Estimates, from a fitted model

Columns: ML-estimated heat of formation [eV per atom]; ML-estimated coefficient of thermal conductivity [W/(m K)]; ML-estimated bulk modulus [GPa]; ML-estimated atomic volume [Å³]; ML-estimated melting point [kelvins]
orthorhombic Fe7Sb3 (Pbca, #61): -0.02 6.4 92 14.96 1200
K2TaPt6: -0.44 18.0 151 18.02 1700
orthorhombic Cu3B2S6 (Pnnm, #58): -0.39 5.9 60 16.66 1000
NaMgBr3: -1.84 0.86 23.0 26.7 770
BRu2: -0.15 18.9 322 11.13 1900
BaH4O2F2: -2.06 1.39 33.7 10.67 640
MgTiSe3: -1.30 1.22 54 21.9 1300
Sm2Be3H6O9: -2.37 2.26 84 8.80 1100
K2BaPb2O6: -1.64 1.45 61 17.40 1200
CsYV4O12: -2.66 2.26 53 16.00 1300
Eu4N2O3: -2.56 3.54 134 15.61 2100
NaH2ClO: -1.46 1.85 22.6 13.69 580
Bi10W3O24: -1.61 1.13 70 14.49 1300
tellurium disulfide (TeS2): 0.00 1.79 16.3 26.2 570
Ag3TeSe4: -0.10 2.90 39.2 23.9 740
KNaAl2H8: -0.23 3.07 14.7 13.49 540
Ba6LiCu3BiF22: -3.26 1.09 55 15.04 1200
Yb2Al5F21: -3.99 3.92 69 12.58 1300
Cs2SCl4O2: -1.56 0.494 8.5 28.8 480
TbHf: -0.08 14.3 61 27.1 1800
LaNi: -0.27 19.1 53 22.9 1100
cubic Cs4GeTe4 (P-43n, #218): -1.00 0.499 12.0 46.3 920
BIr: -0.23 35.4 281 10.27 1900
Ga3O4Br: -2.07 5.2 97 14.08 1600